Estimates for ideal, clean interfaces

Fm-3m NbN (100)/P6_3/mmc MoTe2 (0001)
functional: ML-estimated r²SCAN+rVV10
remark: this method failed a lab check: work of separation
interfacial work of separation: 0.9 J/m²